Estimates only: a machine-learned model predicted what each named method would give, and no value below is a calculation or measurement. Some random noise has been added.

For the best-site segregation energy for the S interstitial at the interface that SiGe (110) forms with HfIr3 (remark: an idealized interface), the estimated DFT (r2SCAN) value is about -2.6 eV.
Next is a complex of hafnium in an interstitial position and sulfur in an interstitial position (Hf$_{\mathrm{i}}$–S$_{\mathrm{i}}$) in alpha-alumina (R$\bar{3}$c), where estimated hybrid DFT (HSE06) puts the binding energy (positive if they attract) (between neutral defects) at 6.2 eV.
According to estimated r2SCAN+rVV10, the relaxed separation work (lower of the values for leaving the impurity on the film or on the substrate) for the tantalum (110)/hafnium carbide (001) interface with 7.5 atoms/nm² of N (remark: this method has passed no lab check, and failed one on pairs that react) equals 2.3 J m⁻².
For Na at an interstitial site at the tantalum disilicide/germanium (110) interface (remark: an idealized interface), estimated DFT (r2SCAN) gives the dopant segregation energy as -1.5 eV.
The estimated hybrid DFT (HSE06) number for the E<sub>bind</sub> (energy released on pairing) for neutral defects of an O–Ca defect pair (O<sub>Si</sub>–Ca<sub>Si</sub>) in silicon is about 3.7 eV.
For the Se–Cu complex (Se_{Si}–Cu_{Si}) in zinc-blende Si0.5Ge0.5 (F-43m, #216, chemically ordered alloy), the binding energy (positive if they attract) (between neutral defects) at the estimated hybrid DFT (HSE06) level of theory is 1.6 eV.
Using estimated DFT (r2SCAN), we find that the work of adhesion (energy per area to part the interface into relaxed surfaces, leaving the impurity where the energy is lower) for a film of strontium (111) on ditungsten boride (101) with Mn at 1.62 monolayer coverage at the interface (remark: not checked against measurements) is 2.18 J m⁻².
With estimated hybrid DFT (HSE06), the capture energy (drop in energy on adding one neutral interstitial to the neutral cluster) for the N_i defect trapped by a vacancy with four N on neighbouring lattice sites in diamond cubic Si (Fd-3m) is 1.7 eV.
Here the binding energy (positive if they attract) (between neutral defects) for interstitial Co next to interstitial Sc in alpha-quartz GeO2 (P3121) is given by estimated hybrid DFT (HSE06) as 0.9 eV.
At the estimated hybrid DFT (HSE06) level, the binding energy (positive if they attract) (between neutral defects) for oxygen-site hydrogen adjacent to oxygen-site bismuth in θ-Al2O3 is -0.2 eV.
